Calculated results with some random noise added

approximate hybrid DFT (HSE06) gives a defect pair of a substitutional tungsten impurity at the hafnium site and a substitutional carbon impurity at the oxygen site (WHf–CO) in monoclinic hafnium(IV) oxide (space group No. 14) (remark: the host may rearrange around C_O–W_Hf(+4); C_O–W_Hf can rearrange into a lower defect) a pairing energy (C_O⁺³ + W_Hf⁺¹ → (C_O-W_Hf)⁺⁴, positive = bound) of -0.13 eV.